Surrogate-model predictions

ML-estimated r2SCAN+rVV10 predicts that Sm(0001) deposited on CoGa3(100) has a W_sep of 2.91 J m⁻².